ML estimates for real and hypothetical materials.

| compound | space group | system | theory | remark | result |
|---|---|---|---|---|---|
| MgNbGe2Ru2 | F-43m | - | ML-PBEsol + spin-orbit coupling | - | resistivity at 300 K 86 μΩ cm |
| Sc dissolved in Ni at 600 K | - | - | ML-r2SCAN meta-GGA | - | free energy of segregation to grain boundaries -0.9 eV |
| W (tungsten) | Pm-3n | isolated Mn impurity | ML-r2SCAN meta-GGA | - | heat of solution from its element 0.5 eV |
| Na3BP2 | P21/c | substitutional O impurity at the P site (O_P), in the growth that favours it most | ML-r2SCAN with HSE06 band edges | further charges may be stable | formation energy with Fermi level in mid gap 1.3 eV |